Surrogate-model predictions

Crystal & Symmetry & System & Method & Reaction energy gain for Co_C(0) + v_C(0) → Co_C–v_C(0) [eV] \\
\hline
4H-SiC & P63mc & one Co atom in place of a host C atom as a nearest neighbour of the C monovacancy & ML-estimated HSE06 & 2.38 \\